Formula	Space group	Functional	Remark	Result
Ni₄B₃/3C-SiC (110) metal-semiconductor junction	-	ML-r2SCAN	-	interfacial energy per unit area (γ_int) 2.05 J/m^2
SrGeC	R3m, #160	ML-r2SCAN+rVV10	-	modulus of rigidity 40.8 GPa
Ra₂Ga₄Se₅S₃	C2, #5	ML-r2SCAN+rVV10	-	m_h* 1.28 m_e
RbInWO₄Br₂	C2/m, #12	ML-HSE06	-	estimated E_gap 4.37 eV
Si0.34375Ge0.65625/GaP0.6875Sb0.3125 on Si0.25Ge0.75(001)	-	ML-HSE06 + SOC	this method failed a lab check	valence band offset (Si₀.₃₄₃₇₅Ge₀.₆₅₆₂₅ relative to GaP₀.₆₈₇₅Sb₀.₃₁₂₅) 0.07 eV
a-SiO₂/a-HfO₂ interface with Eu–Lu oxide interlayer (cation ratio 50:50)	-	ML-r2SCAN	a learned potential made the glass; this method failed a lab check; the HfO2 is largely crystalline	ΔV_T -0.353 V
Sr₄Nb₃O₁₀	P4/mnc, #128	ML-r2SCAN	-	r2SCAN plasma frequency 3.70 eV
GaV₃O₉	C2/c, #15	ML-r2SCAN+U and HSE06	-	high-frequency dielectric constant ε_∞ 3.64
cubic TiC (100)/cubic InP (110) contact	-	ML-r2SCAN+rVV10 with HSE06 band edges	this method failed a lab check	n-type Schottky barrier 0.32 eV
tetragonal BaSe₃ (101)/monoclinic La₂SiO₅ (010) junction	-	ML-r2SCAN+rVV10 with HSE06 band edges	-	valence band offset (BaSe₃ relative to La₂SiO₅) 1.93 eV
film of V₃Nb on Al₂O₃	-	ML-r2SCAN	a learned potential made the glass; this method failed a lab check	eWF 3.83 eV
P63/m Ca5P3O12F(10-11) on P2/c ScTaO4(010)	-	ML-r2SCAN+rVV10 with HSE06 band edges	-	valence band offset (Ca₅P₃O₁₂F relative to ScTaO₄) -0.19 eV
Y8P3S4	C2/m	ML-r2SCAN	-	compression modulus 85 GPa
Pb₂Ti₄O₉F₂	C2/m, #12	ML-HSE06	-	estimated E_gap 3.78 eV
InₓAl₁₋ₓAs (x = 0.625)–GaP₁₋ₓSbₓ (x = 0.9375) heterointerface, coherently strained to (110)-oriented GaSb	-	ML-HSE06 + SOC	this method failed a lab check	conduction band offset (GaP₀.₀₆₂₅Sb₀.₉₃₇₅ relative to In₀.₆₂₅Al₀.₃₇₅As) 0.53 eV
ZrTi₂S₆	P-31m, #162	ML-r2SCAN	-	heat of formation -1.57 eV atom⁻¹
RbOH	Imma, #74	ML-r2SCAN	-	compression modulus 24.4 GPa
amorphous Zn₀.₄₇Sn₀.₃₅Ga₀.₁₁In₀.₀₇O₁.₄₄	-	ML-r2SCAN+rVV10	a learned potential made the glass	mass density 6.14 g cm⁻³
monoclinic GdTaO₄ (11-1) on a trigonal Mg₃Sb₂ (10-11) substrate	-	ML-r2SCAN+rVV10	this method failed a lab check	interfacial work of separation 0.80 J/m^2
amorphous Si₀.₈₈Al₀.₀₇B₀.₀₅OxNy (N/(N+O) = 0.19)	-	ML-r2SCAN+rVV10	a learned potential made the glass	elastic modulus (E) 94 GPa
Hg0.25Mg0.75S/In0.3125Ga0.6875P on GaAs(110)	-	ML-HSE06 + SOC	this method failed a lab check	valence band offset (Hg₀.₂₅Mg₀.₇₅S relative to In₀.₃₁₂₅Ga₀.₆₈₇₅P) -1.36 eV
MgCrMoC₃(101) surface	P-42₁m, #113	ML-r2SCAN	-	work function φ 3.98 eV
cubic LiF (100)/monoclinic As₂Te₃ (100) junction	-	ML-r2SCAN+rVV10 with HSE06 band edges	-	valence band offset (LiF relative to As₂Te₃) -4.66 eV
TaOTe₄F₄	P-1, #2	ML-r2SCAN+rVV10	-	m_h* 0.80 m_e